Surrogate-model predictions

We ran ML-r²SCAN+rVV10 on I41/a CaMoO4(101) on I4/mmm Sr2ZnN2(110) and found that its ideal work of separation is 1.28 J m⁻².

When hexagonal Sr(0001) on top of rhombohedral Bi₂Te₃(0001) is calculated with ML-r²SCAN+rVV10 (remark: this method failed a lab check: work of separation), the ideal work of separation is 1.36 J m⁻².

We ran ML-r²SCAN+rVV10 on hexagonal SrAg₅(0001) on top of rhombohedral PdCoO₂(0001) and found that its ideal work of separation is 3.48 J m⁻².

When P63/mcm Y5Si3(10-10) on Pnma LaYO3(001) is calculated with ML-r²SCAN+rVV10 (remark: this method failed a lab check: work of separation), the ideal work of separation is 2.03 J m⁻².

When tetragonal PdHg(101) on top of orthorhombic Sr₂Sn(001) is calculated with ML-r²SCAN+rVV10 (remark: this method failed a lab check: work of separation), the ideal work of separation is 1.45 J m⁻².

We ran ML-r²SCAN+rVV10 on cubic Ir₂P(100) on top of orthorhombic CrB₄(101) and found that its ideal work of separation is 4.93 J m⁻².

When cubic VIr₃(111) on top of cubic La(110) is calculated with ML-r²SCAN+rVV10, the ideal work of separation is 3.42 J m⁻².

We ran ML-r²SCAN+rVV10 on cubic HfN(100) on top of cubic PaAs(100) and found that its ideal work of separation is 1.62 J m⁻².

We ran ML-r²SCAN+rVV10 on R-3 MgPdF6(0001) on P3121 AlPO4(0001) and found that its ideal work of separation is 1.76 J m⁻².

When cubic Pb(111) on top of hexagonal Nb₂AlC(101̄0) is calculated with ML-r²SCAN+rVV10, the ideal work of separation is 1.65 J m⁻².

When orthorhombic RuB₂(100) on top of hexagonal Ta₄AlC₃(0001) is calculated with ML-r²SCAN+rVV10, the ideal work of separation is 4.86 J m⁻².

We ran ML-r²SCAN+rVV10 on P63mc AlN(0001)B on P-3m1 Ge2As2Te5(0001) and found that its ideal work of separation is 0.77 J m⁻².

We ran ML-r²SCAN+rVV10 on tetragonal RuO₂(100) on top of cubic YPt₂(110) and found that its ideal work of separation is 3.09 J m⁻².

We ran ML-r²SCAN+rVV10 on R-3m RbSmS2(10-11) on I-42d AgAlS2(110) and found that its ideal work of separation is 0.58 J m⁻².

We ran ML-r²SCAN+rVV10 on cubic ScRh₃(100) on top of cubic LaRh₂(111) and found that its ideal work of separation is 3.39 J m⁻².

We ran ML-r²SCAN+rVV10 on cubic PbS(100) on top of rhombohedral InSe(0001) and found that its ideal work of separation is 0.29 J m⁻².